Approximate values from a learned model.

Q: What does ML-r²SCAN give for Y$_{2}$Ru$_{2}$Zn$_{3}$ [C2/m, No. 12]?
A: The ΔH$_{f}$ is -0.35 eV atom⁻¹.